Estimated by a model fitted to DFT

Crystal; Functional; Remark; Interface separation energy [J m⁻²]
KSmS2(10-14) covered by LaMg2(110); ML-estimated r2SCAN+rVV10; this method failed a lab check: work of separation; 1.05
Tb(10-11) covered by LaBi(100); ML-estimated r2SCAN+rVV10; -; 1.49
PdGa(110) covered by TiAl(101); ML-estimated r2SCAN+rVV10; -; 3.28
TaNi3(001) covered by Ru2Si(100); ML-estimated r2SCAN+rVV10; -; 4.91
K2S(111) covered by Pt2B(0001); ML-estimated r2SCAN+rVV10; this method failed a lab check: work of separation; 0.52
P21/c LaVO4(010) on R-3m RbSmO2(10-11); ML-estimated r2SCAN+rVV10; -; 1.06
NbC(100) covered by Bi2Ir2O7(100); ML-estimated r2SCAN+rVV10; -; 1.82
LaZn5(11-21) covered by tetragonal MoO2(001); ML-estimated r2SCAN+rVV10; -; 1.97
SnSe(100) (Pnma) covered by Fe3Al2Si3(001); ML-estimated r2SCAN+rVV10; -; 1.59
FeSi(100) covered by WS2(0001); ML-estimated r2SCAN+rVV10; -; 0.85
SrN6(001) covered by FeAl3Si2(001); ML-estimated r2SCAN+rVV10; this method failed a lab check: work of separation; 1.15
Li2Se(110) covered by hexagonal NbN(10-10); ML-estimated r2SCAN+rVV10; this method failed a lab check: work of separation; 0.69
R-3 MgPdF6(0001) on R-3m RbTbSe2(10-14); ML-estimated r2SCAN+rVV10; -; 1.27
AuSn(10-11) covered by Cu(111); ML-estimated r2SCAN+rVV10; -; 2.31
BiInO3(110) covered by MnAl(001); ML-estimated r2SCAN+rVV10; this method failed a lab check: work of separation; 2.28
P63/mcm Hf5Ge3(10-10) on Fm-3m Au(100); ML-estimated r2SCAN+rVV10; -; 3.79